{"compound": "P-31m InSiTe3(0001) with a Pnnm CuSe2(010) overlayer", "method": "ML-r2SCAN+rVV10 with HSE06 band edges", "remark": "this method failed a lab check", "electron barrier [eV]": 0.4}
{"compound": "Co2Ga4O9", "space_group": "P-1", "system": "neutral O vacancy, O-rich", "method": "ML-DFT (r2SCAN)", "formation energy [eV]": 3.8}
{"compound": "bilayer ThSe2", "method": "ML-r2SCAN+rVV10", "remark": "this method failed a lab check", "work of separation [J/m²]": 0.31}
{"compound": "Cr3V on amorphous SiO2", "method": "ML-DFT (r2SCAN)", "remark": "a learned potential made the glass", "unrelaxed work of separation [J/m²]": 2.0}